Estimated by a model fitted to DFT

Q: What does ML-predicted r²SCAN+rVV10 give for P4/mbm Nb3B2(100) on Fdd2 Sr3P4(100) (remark: this method failed a lab check: work of separation)?
A: The interfacial work of separation is 2.74 J/m².